Estimated by a model fitted to DFT

[ML-predicted r2SCAN] rock-salt MgO, Mg-site Sb with an adjacent Mg vacancy, q = +1: diffusion barrier = 3.46 eV
[estimated r2SCAN] ZrO2 in P42/nmc, diffusing Ge interstitials, q = +4, tetragonal: migration enthalpy = 2.46 eV
[ML-predicted r2SCAN] Y2O3 in Ia-3, migration of interstitial Al, bixbyite, charge -1: kinetic barrier to long-range diffusion = 1.31 eV
[surrogate r2SCAN] zinc-blende ZnTe, Sn interstitial with charge +2: migration energy = 1.03 eV
[ML-predicted HSE06] Si3N4, +3 state of P_N + V_N complex, β-phase: migration energy = 3.87 eV
[estimated r2SCAN] TiO2 in I41/amd, Ge migration by the interstitial mechanism, anatase, charge +2: rate-limiting migration barrier = 1.08 eV
[ML-HSE06] SrTiO3 in I4/mcm, As_i, q = -1, tetragonal: rate-limiting migration barrier = 1.09 eV
[ML-HSE06] InP, mobile interstitial Mo [+4], zinc-blende: migration barrier = 1.97 eV
[ML-HSE06] ZnSe, -1 state of Zn-site In with an adjacent Zn vacancy, zinc-blende: diffusion barrier = 1.57 eV
[ML-estimated r2SCAN meta-GGA] tetragonal GeO2 in P4_2/mnm, #136, vanadium interstitial migration, rutile, doubly positive: migration barrier = 1.18 eV
[ML-HSE06] wurtzite BeO, Au interstitial [-1]: activation energy for migration = 1.05 eV
[estimated HSE06] ZnS in F-43m, vacancy-mediated Br diffusion, zinc-blende, on S's site, paired with a vacancy of S, charge +1: migration barrier = 2.67 eV
[surrogate HSE06] ordered Si0.5Ge0.5 in F-43m, migration of the vanadium interstitial, ordered zinc-blende, net charge 0: migration barrier = 1.46 eV
[estimated HSE06] SiO2, Nb atom at an interstitial site in charge state +5, α-quartz: migration barrier = 1.21 eV
[estimated r2SCAN] W, Br_W-V_W pair, bcc: energy barrier for diffusion (excluding formation) = 1.89 eV
[estimated HSE06] SnO2 in P42/mnm, interstitial Sc carrying total charge +1, rutile: energy barrier for diffusion (excluding formation) = 0.73 eV
[ML-estimated HSE06] Al2O3 in C2/m, Cl(O) diffusing via V(O), q = -1, θ-phase: kinetic barrier to long-range diffusion = 4.86 eV
[ML-estimated r2SCAN] YOF, P_Y + V_Y complex [-1], rhombohedral: migration barrier = 3.27 eV
[ML-r2SCAN] TaN in P-6m2, Lu_N-V_N pair, WC-type: energy barrier for diffusion (excluding formation) = 4.74 eV
[estimated r2SCAN] C, Cr_int [0], diamond-cubic: migration barrier = 2.64 eV
[ML-estimated HSE06] CdTe, La_Cd with a neighbouring V_Cd with charge -1, zinc-blende: long-range migration barrier = 1.5 eV
[ML-estimated HSE06] SiC, substitutional Nb on the Si sublattice diffusing with a Si vacancy with charge -1, 3C: diffusion barrier = 4.79 eV
[surrogate r2SCAN] fluorite-type CoSi2, Si-site Fe with an adjacent Si vacancy: migration barrier = 1.85 eV
[ML-predicted HSE06] BN, Br_N–V_N pair carrying total charge +3, hexagonal: migration energy = 5.26 eV
[surrogate r2SCAN] SnO in P4/nmm, Zr atom at an interstitial site with charge +2, tetragonal: activation energy for migration = 0.91 eV
[ML-HSE06] monoclinic HfO2, P_i, q = +3: diffusion barrier = 2.59 eV
[ML-estimated r2SCAN] NiSi, W on the Ni site paired with a Ni vacancy, orthorhombic: diffusion barrier = 2.53 eV
[estimated r2SCAN] In2O3, interstitial Zr atoms in charge state +2, bixbyite: activation energy for migration = 1.84 eV
[ML-r2SCAN] AlN, P_i with charge +3, wurtzite: migration barrier = 1.59 eV
[estimated r2SCAN] MoS2, Pt interstitial, q = +1, bulk 2H: migration barrier = 0.81 eV
[ML-estimated r2SCAN] LiTaO3, Br interstitial [+3], rhombohedral: migration barrier = 1.88 eV
[ML-r2SCAN] wurtzite GaN, Cr_i carrying total charge +4: long-range migration barrier = 1.91 eV